Surrogate-model predictions

cubic NbIr3(100) with a hexagonal Ru(10-10) overlayer; ML-estimated r2SCAN+rVV10; work of separation: 6.2 J/m²
orthorhombic CaAg(010) with a cubic NdHg(111) overlayer; ML-estimated r2SCAN+rVV10; work of separation: 1.4 J/m²